Surrogate-model predictions

{"compound": "P4_2/mnm SnO2(100)/R3m BaTiO3(11-20) stack", "method": "ML-r2SCAN+rVV10", "ideal work of separation (W_sep) [J m⁻²]": 1.75}
{"compound": "Pnma CoB(001)/P6_3/mmc Tc(10-10) stack", "method": "ML-r2SCAN+rVV10", "ideal work of separation (W_sep) [J m⁻²]": 5.05}
{"compound": "Fm-3m Pt(100)/P6_3/mmc MoSe2(0001) stack", "method": "ML-r2SCAN+rVV10", "remark": "this method failed a lab check: work of separation", "ideal work of separation (W_sep) [J m⁻²]": 1.54}
{"compound": "P6_3/mmc Li3P(10-10)/R-3m LiCoO2(10-14) stack", "method": "ML-r2SCAN+rVV10", "ideal work of separation (W_sep) [J m⁻²]": 0.82}
{"compound": "P6_3/mmc Ti2AlN(0001)/I4/mmm TiGa3(001) stack", "method": "ML-r2SCAN+rVV10", "ideal work of separation (W_sep) [J m⁻²]": 4.47}
{"compound": "Pm-3m RuAl(100)/P4/nmm ZrS(001) stack", "method": "ML-r2SCAN+rVV10", "ideal work of separation (W_sep) [J m⁻²]": 3.21}
{"compound": "P63/mmc Zr(0001) on R32 Ni3Se2(10-11)", "method": "ML-r2SCAN+rVV10", "ideal work of separation (W_sep) [J m⁻²]": 3.11}
{"compound": "P21/m MoTe2(001) on Fm-3m Ir(111)", "method": "ML-r2SCAN+rVV10", "ideal work of separation (W_sep) [J m⁻²]": 1.68}